Calculated results with some random noise added

compound  space group  case  functional  remark  result
4H-SiC  #186  C(Si)–P(Si) center  approximate HSE06 hybrid DFT  -  binding energy (positive if they attract) (C_Si(0) + P_Si(+1) → C_Si–P_Si(+1)) -0.02 eV
corundum Al2O3  -  Hf diffusing interstitially, q=+4  approximate r2SCAN meta-GGA  1 of the search's elastic bands or relaxations gave no result, which could hide a lower path  migration barrier (in all three dimensions) 4 eV
baddeleyite-type HfO2  -  Y(Hf)–Y(Hf) center  approximate HSE06 hybrid DFT  -  binding energy (positive if they attract) (between neutral defects) 0.24 eV
wurtzite GaN  P63mc  S on N's site next to a vacancy of Ga  approximate HSE06 hybrid DFT  S_N–v_Ga can rearrange into a lower defect  transition level above valence band (+1/0) 0.88 eV
bixbyite Y2O3  -  F(O)–F(O) center  approximate HSE06 hybrid DFT  -  binding energy (positive if they attract) (between neutral defects) -0.07 eV
C  #227  Ge(C)–S(C) center  approximate HSE06 hybrid DFT  -  transition level above valence band (+1/0) 3.5 eV
h-BN  -  C(N)–Mg(B) center  approximate HSE06 hybrid DFT  -  binding energy (positive if they attract) (C_N(0) + Mg_B(+1) → C_N–Mg_B(+1)) 0.86 eV
hafnium zirconium oxide HfZrO4  #7  Ga(Hf)–Ti(Hf) center, compositionally ordered alloy  approximate HSE06 hybrid DFT  -  transition level above valence band (-2/-3) 5.17 eV